Surrogate-model predictions

| crystal | theory | remark | W_sep [J m⁻²] |
|---|---|---|---|
| ScPt3(100)/GaP(100) junction | ML-predicted r²SCAN+rVV10 | this method failed a lab check: work of separation | 3.68 |
| HfS2(0001)/Sb2Te2Se(0001) junction | ML-predicted r²SCAN+rVV10 | - | 0.25 |
| Si(111)/Rb2Se(111) junction | ML-predicted r²SCAN+rVV10 | - | 0.48 |
| Cu(111)/NbB(111) junction | ML-predicted r²SCAN+rVV10 | - | 3.7 |
| R-3m Sr2NI(11-20) on Fm-3m CeO2(111) | ML-predicted r²SCAN+rVV10 | - | 0.74 |
| Ti2C(110)/Ca2AsI(10-14) junction | ML-predicted r²SCAN+rVV10 | this method failed a lab check: work of separation | 1.4 |
| Al(100)/ZnP2(001) junction | ML-predicted r²SCAN+rVV10 | this method failed a lab check: work of separation | 0.96 |
| Na2PtO2(001)/ThNiSn(100) junction | ML-predicted r²SCAN+rVV10 | - | 1.35 |